Within ML-r2SCAN, dilute-limit Pd incorporation in tetragonal In [I4/mmm, tetragonal] is found to have a heat of solution with respect to the pure elemental solute of -0.47 eV.

cubic Y$_3$SbTe$_3$ [Pm-3m, cubic] was studied in ML-r2SCAN+rVV10, where its modulus of rigidity equals 34.9 GPa.

Within ML-RPBE, the (11-20) rhombohedral InSn$_4$Te$_2$ surface [R3m, rhombohedral] is found to have a DFT-RPBE adsorption energy E$_{ads}$ of C of 4.26 eV.

Within ML-r2SCAN with HSE06 band edges, Ga$_2$AsSb(001) contacted by AuPb$_3$ (remark: this method failed a lab check) is found to have a barrier height Φ$_{Bn}$ of 0.28 eV.

Ta alloyed with Au (T = 750 K) was studied in ML-r2SCAN, where its Gibbs free energy of grain boundary segregation equals -0.53 eV.

orthorhombic MoNi$_5$Pt$_6$ [Immm, orthorhombic] was studied in ML-r2SCAN, where its formation energy equals -0.16 eV/atom.

hexagonal YNiHg [P-62m, hexagonal] was studied in ML-PBEsol, where its electrical resistivity at 300 K equals 43.8 μΩ·cm.

Ag5Sn3 [Cmcm] was studied in ML-r2SCAN, quasi-harmonic to first order, where its r2SCAN-calculated average linear thermal expansivity at room temperature equals 23.2 ppm/°C.

Within ML-r2SCAN+rVV10, amorphous Ga9Te61S30 (remark: a learned potential made the glass) is found to have a ΔE$_{form}$ of -0.06 eV/atom.

Al$_{0.1875}$Ga$_{0.8125}$As$_{0.9375}$Sb$_{0.0625}$/In$_{0.5}$Al$_{0.375}$Ga$_{0.125}$As, coherently strained to (001)-oriented GaAs was studied in ML-HSE06 with spin–orbit coupling (remark: this method failed a lab check), where its conduction band step from Al$_{0.1875}$Ga$_{0.8125}$As$_{0.9375}$Sb$_{0.0625}$ to In$_{0.5}$Al$_{0.375}$Ga$_{0.125}$As equals -0.15 eV.

Within ML-r2SCAN, Ga/Zn site exchange in rhombohedral Zn$_8$Ga$_6$Al [R-3, rhombohedral] (charge: 0) is found to have a formation energy of a pair of neighbouring anti-site defects of 0.02 eV.

tetragonal Fe$_2$IrZn [P4/mmm, tetragonal] was studied in ML-r2SCAN (remark: without LO-TO splitting), where its highest phonon wavenumber at q = 0 (without LO–TO splitting) equals 271 cm⁻¹.

Within ML-r2SCAN+rVV10, monoclinic AgAl$_5$Se$_8$ [C2, monoclinic] is found to have an electron band mass of 0.260 mₑ.

Within ML-r2SCAN, the (112) orthorhombic Th$_9$Ge$_2$Si surface [Immm, orthorhombic] is found to have an E$_{surf}$ of 1.18 J m-2.

Within ML-r2SCAN+rVV10, a bilayer of NbReTe$_4$ (remark: this method failed a lab check) is found to have a separation energy per unit area of 0.347 J m-2.

Pd2AuTe3 [P-3m1] was studied in ML-r2SCAN, where its formation energy equals -0.25 eV/atom.

Within ML-r2SCAN, cubic BaSr$_7$Sn$_4$ [Fm-3m, cubic] is found to have a modulus of rigidity of 13.7 GPa.

Within ML-HSE06, Ba3ZnGe2 [Ibam] is found to have an estimated energy band gap of 0.09 eV.

Within ML-r2SCAN+rVV10 with HSE06 band edges, CaO(100)/hexagonal MoS$_2$(0001) is found to have a valence band step from MoS$_2$ to CaO of 0.04 eV.

The neutral Va$_\text{Pt}$ defect in hexagonal PtAs [P6$_3$/mmc, hexagonal] (Pt-rich growth conditions) was studied in ML-r2SCAN, where its formation energy E$_f$ equals 0.42 eV.

Y-Ti-O glass (cation ratio Y:Ti = 82:18) was studied in ML-r2SCAN (remark: a learned potential made the glass), where its static relative permittivity equals 19.8.

Within ML-r2SCAN, the (310) tetragonal SiPd$_4$ surface [I4/m, tetragonal] is found to have a work function Φ of 4.87 eV.

Within ML-r2SCAN+rVV10 with HSE06 band edges, the In(101)–monolayer BiOI interface (remark: this method failed a lab check) is found to have a barrier height Φ$_{Bn}$ of -0.44 eV.

TiCo2Si2 [Pbcm] was studied in ML-r2SCAN, where its estimated energy band gap equals 0.00 eV.

Within ML-r2SCAN, monoclinic Sr$_3$Mg$_3$B$_2$P$_6$ [P2$_1$, monoclinic] (temp. 300 K) is found to have a lattice thermal conductivity without isotope scattering of 2.09 W/m-K.

hexagonal BaCa$_2$Sc$_6$O$_{12}$ [P-6, hexagonal] was studied in ML-r2SCAN (remark: without LO-TO splitting), where its highest phonon wavenumber at q = 0 (without LO–TO splitting) equals 691 cm⁻¹.

Within ML-r2SCAN, the (100) surface of K2MgO2 [Pbcn] is found to have a valence band maximum below the vacuum level of 2.35 eV.

monoclinic Sr$_4$Be$_6$Ge$_3$Si$_7$N$_{20}$ [Pc, monoclinic] was studied in ML-HSE06, where its estimated energy band gap equals 4.92 eV.

Within ML-r2SCAN, tetragonal Ru$_5$GaGe$_4$ [P4/mmm, tetragonal] is found to have a formation energy of -0.23 eV/atom.

Within ML-r2SCAN with HSE06 band edges, the O$_\text{i}$ defect in rhombohedral Cu$_6$Cd$_3$As$_4$S$_{12}$ [R3, rhombohedral] (in the growth regime where the defect forms most readily) (remark: further charges may be stable) is found to have an energy of defect formation with the Fermi level at the gap centre of 1.24 eV.

Within ML-r2SCAN+rVV10, monoclinic Ca$_6$CdSe$_5$S$_2$ [P2/c, monoclinic] is found to have an electron band mass of 0.44 mₑ.

Within ML-r2SCAN, orthorhombic CaMg$_6$Ga$_6$ [Immm, orthorhombic] is found to have a Drude plasma frequency of 5.46 eV.